Machine-learning estimates for possibly hypothetical materials:

[ML-HSE06 with spin–orbit coupling] GaAs0.5Sb0.5/In0.5Al0.5As0.875Sb0.125 on InP(110) (remark: this method failed a lab check): electron barrier from GaAs0.5Sb0.5 into In0.5Al0.5As0.875Sb0.125 = 0.05 eV
[ML-r2SCAN] BiGeS4(010) (P2_12_12): valence band maximum below the vacuum level = 6.08 eV
[ML-r2SCAN] PrGeBO5 (P31) (remark: without LO-TO splitting): top zone-centre optical mode = 1079 cm-1
[ML-r2SCAN] Rh2Sn on Si(001), with segregated Hf: interfacial energy σ = -0.88 J/m2
[ML-r²SCAN+rVV10] Sn(100) on top of CaF2(110) (remark: this method failed a lab check): work of separation = 0.33 J/m2
[ML-r²SCAN with hybrid band edges] Si–a-Pr0.9Hf0.1O1.55 interface (remark: a learned potential made the glass; this method failed a lab check; 4f levels left out): conduction band offset (CBO, Pr0.9Hf0.1O1.55 minus Si) = 1.69 eV
[ML-r²SCAN+rVV10 with HSE06 band edges] P-31m Ta2N(10-10) on P-3m1 Nd2O2S(0001) (remark: this method failed a lab check; 4f levels left out): electron Schottky barrier = 0.88 eV
[ML-r2SCAN] amorphous Si50Sb4Te43Se3 (remark: a learned potential made the glass): low-frequency dielectric constant = 12.3
[ML-HSE06] NaGeS2 (P2/c): estimated band gap Eg = 2.66 eV
[ML-r2SCAN] Ga2MoO6 (P4_2/mnm): high-frequency relative permittivity = 6.05
[ML-r²SCAN+U] BaNbVO6 (P3), neutral Ba vacancy, Ba-rich: formation enthalpy = 10.98 eV
[ML-r2SCAN] V3Cr2Ga3(010) (Imm2): electron work function = 4.59 eV
[ML-r²SCAN with HSE06 band edges] Dy5GaS9 (P-1), S-on-Ga antisite (S_Ga), optimal growth conditions for forming the defect (remark: further charges may be stable): defect formation energy with EF halfway between the VBM and CBM = 1.66 eV
[ML-r²SCAN with hybrid band edges] Ge–a-Nb0.9Dy0.1O1.75N0.44 interface (remark: a learned potential made the glass; this method failed a lab check; 4f levels left out): conduction band offset (CBO, Nb0.9Dy0.1O1.75N0.44 minus Ge) = 0.83 eV
[ML-r2SCAN] CdNb electrode on a-SiO2 (remark: a learned potential made the glass; this method failed a lab check): Φm,eff = 3.79 eV
[ML-HSE06] NaGaO2 (P2_1/c), Na-on-Ga antisite (Na_Ga) (remark: further charges may be stable): acceptor level (-1/0) above Ev = 1.38 eV
[ML-r2SCAN] La in Ti at 500 K: intergranular segregation free energy = -0.45 eV
[ML-r2SCAN] crystalline Hf3MoN4 electrode on a-SiO2 (remark: a learned potential made the glass): unrelaxed interfacial separation energy per unit area = 0.62 J/m2
[ML-r²SCAN with HSE06 band edges] Ru2B3 on ZnO(000-1) (remark: this method failed a lab check): electron Schottky barrier = 0.04 eV
[ML-r²SCAN+rVV10] I4/mmm Mn2Au(001) on R-3m MgAl2Se4(0001), fit 2 (remark: this method failed a lab check): work of separation = 0.48 J/m2
[ML-HSE06 with spin–orbit coupling] junction between InGaAs (In fraction 0.75) and AlAs (substrate: GaAs(001)) (remark: this method failed a lab check): hole barrier from In0.75Ga0.25As into AlAs = 0.82 eV
[ML-r²SCAN with HSE06 band edges] Sr2CaO3 (P-3m1), Ir at the Sr position (Ir_Sr) (remark: further charges may be stable): donor level (0/+1) above Ev = 2.19 eV
[ML-r²SCAN+rVV10] Au(111) on NaF(110) (rock salt structure) (remark: this method failed a lab check): work of separation = 0.51 J/m2
[ML-r²SCAN+rVV10] Pb2MgBr6 (C2/m): heat of formation = -1.24 eV atom⁻¹
[ML-r²SCAN+rVV10 with HSE06 band edges] α-SeO2(100) with a rhombohedral Sb(0001) overlayer (remark: this method failed a lab check): electron Schottky barrier = 0.69 eV
[ML-r²SCAN+rVV10] CuScO (P4/nmm), (001) surface: surface formation energy = 1.25 J/m2
[ML-r²SCAN+rVV10] Na29BeZnO(CN2)15(NH2) (P1): modulus of elasticity in shear = 16.7 GPa
[ML-r²SCAN with HSE06 band edges] CaZnSi2O6 (C2/c), Al on Si's site (remark: further charges may be stable): acceptor level (-1/0) above Ev = 1.39 eV
[ML-r2SCAN] Pb5AlO6(001) (C2/m): electron work function = 3.60 eV
[an ML model of a dielectric-dependent hybrid with spin–orbit coupling] β-Al1.25Ga0.75O3/β-Al0.5In0.5GaO3 on β-Ga2O3(001) (remark: this method failed a lab check): hole barrier from β-Al1.25Ga0.75O3 into β-Al0.5In0.5GaO3 = -0.42 eV
[ML-RPBE] Sc8W3S10(0001) (P-31m): N adsorption energy (RPBE) = -0.85 eV
[ML-r²SCAN+rVV10] CdBe3S4 (R3m) (remark: without LO-TO splitting): top zone-centre optical mode = 643 cm-1